Machine-learning estimates, not calculations

When α-W(110) grown on ZrGeTe$_{4}$(010) is calculated with ML-r2SCAN+rVV10 (remark: this method failed a lab check: work of separation), the ideal work of separation is 1.8 J m⁻². We ran ML-r2SCAN+rVV10 on Fm-3m ScSb(100) on Pm-3m ZrRu(100) and found that its ideal work of separation is 2.9 J m⁻². We ran ML-r2SCAN+rVV10 on Ba$_{2}$ZrS$_{4}$(001) grown on Mg$_{2}$GeO$_{4}$(110) and found that its ideal work of separation is 0.9 J m⁻². When MgAs$_{4}$(101) grown on SrTiN$_{2}$(001) is calculated with ML-r2SCAN+rVV10, the ideal work of separation is 0.8 J m⁻². When TmIn$_{3}$(100) grown on SnO$_{2}$(110) is calculated with ML-r2SCAN+rVV10 (remark: this method failed a lab check: work of separation), the ideal work of separation is 2.4 J m⁻². When NbB$_{2}$(10-11) grown on CaTiO$_{3}$(100) is calculated with ML-r2SCAN+rVV10 (remark: this method failed a lab check: work of separation), the ideal work of separation is 1.2 J m⁻². We ran ML-r2SCAN+rVV10 on LaCu$_{2}$(0001) grown on TaSi$_{2}$(0001) and found that its ideal work of separation is 3.5 J m⁻². When Ga$_{2}$Te$_{5}$(101) grown on Si(110) is calculated with ML-r2SCAN+rVV10, the ideal work of separation is 1.5 J m⁻².